Machine-learning estimates, not calculations

TiB(001) on Zr₃Al₃C₅(0001) | ML-r2SCAN+rVV10 | work per unit area to separate the interface into two free surfaces: 3.3 J m-2
Fm-3m ZrN(100) on Cmcm YSi(010) | ML-r2SCAN+rVV10 | work per unit area to separate the interface into two free surfaces: 1.4 J m-2
K(110)/Mg-terminated MgB₂(0001) interface | ML-r2SCAN+rVV10 (remark: this method has passed no lab check, and failed one on pairs that react) | reversible work per unit area to separate the interface into two free surfaces: 0.6 J m-2
HoTl(111) on CoPt(001) | ML-r2SCAN+rVV10 | work per unit area to separate the interface into two free surfaces: 3.7 J m-2
P-3m1 HfSe2(0001) on R-3m NaHoS2(10-11) | ML-r2SCAN+rVV10 | work per unit area to separate the interface into two free surfaces: 0.3 J m-2
V₂C(010) on Pt₂Si(112) | ML-r2SCAN+rVV10 | work per unit area to separate the interface into two free surfaces: 3.7 J m-2
K(110)/rutile-type SiO₂(110) interface | ML-r2SCAN+rVV10 (remark: this method failed a lab check: a work of adhesion's change between two substrates) | reversible work per unit area to separate the interface into two free surfaces: 0.9 J m-2
Mo₂N(001) on zinc-blende BN(110) | ML-r2SCAN+rVV10 (remark: this method failed a lab check: work of separation) | work per unit area to separate the interface into two free surfaces: 2 J m-2
MnGa(001) on Mo(111) | ML-r2SCAN+rVV10 | work per unit area to separate the interface into two free surfaces: 4.4 J m-2
YGe(010) on Pt(110) | ML-r2SCAN+rVV10 | work per unit area to separate the interface into two free surfaces: 4.6 J m-2
Cd(101̄1) on cubic SrZrO₃(110) | ML-r2SCAN+rVV10 (remark: this method failed a lab check: work of separation) | work per unit area to separate the interface into two free surfaces: 0.7 J m-2
Pm-3m NbIr3(110) on Pmmn CrSBr(001) | ML-r2SCAN+rVV10 (remark: this method failed a lab check: work of separation) | work per unit area to separate the interface into two free surfaces: 0.9 J m-2